Machine-learning estimates, not calculations

Q: What does ML-estimated DFT-HSE06 give for nitrogen replacing oxygen neighboring nitrogen at an interstitial site in monoclinic HfO2 (space group P2_1/c)?
A: The Eb (positive = bound) for Fermi level at the host's own trapped hole's level is -1.86 eV.